Interstitial Al in LuAl7N8 (space group Cm) (in the growth environment that most promotes this defect) was studied in ML-r2SCAN with HSE06 band edges (remark: further charges may be stable), where its defect formation energy at mid-gap equals 3.73 eV.

Within an ML model of the study of a defect (r2SCAN+rVV10, against HSE06's band edges, with one trapped carrier's self-interaction removed), Te substituting for As in As32Se21S21O6 (space group P-31m) (remark: further charges may be stable) is found to have an E_form (mid-gap Fermi level, growth conditions favoring the defect) of 0.64 eV.

K substituting for Ba in BaTa2O6 (barium metatantalate) (space group P-31m) (in the growth environment that most promotes this defect) was studied in ML-r2SCAN with HSE06 band edges (remark: further charges may be stable), where its defect formation energy at mid-gap equals -0.08 eV.

Within ML-r2SCAN with HSE06 band edges, K substituting for Ba in Ba2GeO4 (barium orthogermanate) (space group P21/c) (in the growth environment that most promotes this defect) (remark: further charges may be stable) is found to have a defect formation energy at mid-gap of -0.67 eV.

Within ML-r2SCAN with HSE06 band edges, vanadium substituting for N in ScN (scandium nitride) (space group Fm-3m) (in the growth environment that most promotes this defect) (remark: further charges may be stable) is found to have a defect formation energy at mid-gap of 3.75 eV.

Within ML-r2SCAN with HSE06 band edges, Ni substituting for O in pyrochlore scandium pyrogermanate (in the growth environment that most promotes this defect) (remark: further charges may be stable) is found to have a defect formation energy at mid-gap of 3.85 eV.

In substituting for O in Hf3GeO8 (space group I-42m) was studied in an ML model of the study of a defect (r2SCAN, against HSE06's band edges) (remark: further charges may be stable), where its E_form (mid-gap Fermi level, growth conditions favoring the defect) equals 5.39 eV.

Se on P's site in InP (space group P63mc) (in the growth that favours it most) was studied in ML-r2SCAN+rVV10 with HSE06 band edges (remark: further charges may be stable), where its defect formation energy at mid-gap equals -0.06 eV.

A H interstitial in BaSb2F12 (barium hexafluoroantimonate) (space group P-1) (in the growth environment that most promotes this defect) was studied in ML-r2SCAN+rVV10 with HSE06 band edges (remark: further charges may be stable), where its defect formation energy at mid-gap equals -0.11 eV.

Ti substituting for Ta in K3TaS4 (space group P-43m) (in the growth environment that most promotes this defect) was studied in ML-r2SCAN+rVV10 with HSE06 band edges (remark: further charges may be stable), where its defect formation energy at mid-gap equals 0.16 eV.

Within ML-r2SCAN with HSE06 band edges, interstitial H in RuPS (space group P21/c) (in the growth that favours it most) (remark: further charges may be stable) is found to have a defect formation energy at mid-gap of 1.52 eV.

Eu substituting for Ag in La12Ag3Sb7Te29 (space group C2/m) (in the growth environment that most promotes this defect) was studied in ML-r2SCAN+rVV10 with HSE06 band edges (remark: further charges may be stable), where its defect formation energy at mid-gap equals 0.93 eV.

Bi on Se's site in Ge2SeS (space group Pmc21) (in the growth that favours it most) was studied in ML-r2SCAN+rVV10 with HSE06 band edges (remark: further charges may be stable), where its defect formation energy at mid-gap equals 1.26 eV.

Within ML-r2SCAN with HSE06 band edges, B on the vanadium site in BVO4 (space group P2/c) (in the growth environment that most promotes this defect) (remark: further charges may be stable) is found to have a defect formation energy at mid-gap of 3.14 eV.

Within ML-r2SCAN with HSE06 band edges, Mg substituting for Cu in BaCuSBr (space group P4/nmm) (in the growth environment that most promotes this defect) (remark: further charges may be stable) is found to have a defect formation energy at mid-gap of 1.42 eV.

N substituting for S in Rb2Ag4S3 (space group C2/m) (in the growth environment that most promotes this defect) was studied in ML-r2SCAN with HSE06 band edges (remark: further charges may be stable), where its defect formation energy at mid-gap equals 4.25 eV.